{"compound": "MoBaCa₂O₆", "space_group": "C2/m", "method": "ML-r2SCAN+U shifted to the HSE06 gap", "onset of direct absorption at 1 per μm [eV]": 3.86}
{"compound": "(101) AgPS surface", "space_group": "Pnma", "method": "ML-r²SCAN", "estimated gap at face [eV]": 0.12}
{"compound": "Mo₂Ni₅La₂Ba₆O₂₂", "space_group": "R32", "method": "ML-r2SCAN+U and HSE06", "largest longitudinal d [pC/N]": 4.9}
{"compound": "CoSr₂Cs₃F₉", "space_group": "R-3m", "method": "ML-r2SCAN+U", "hole density of states mass [m_e]": 23.3}